Ti4NiP2 (space group Cmcm) | ML-r²SCAN (remark: probably metallic, and in good metals electrons carry most of the heat) | minimum lattice thermal conductivity 1.49 W/(m K)
Ca₂MnN₃ (space group Immm) | ML-r²SCAN (remark: probably metallic, and in good metals electrons carry most of the heat) | minimum lattice thermal conductivity 1.59 W/(m K)